compound	symmetry	functional	result
orthorhombic Ca5MgZn6	Immm	ML-DFT (r2SCAN)	rms Fermi velocity 5.8 ×10⁵ m/s
P63mc MoN(10-10) on I-4 ZnGa2Se4(100)	-	ML-r2SCAN+rVV10	shortest distance across 2.4 Å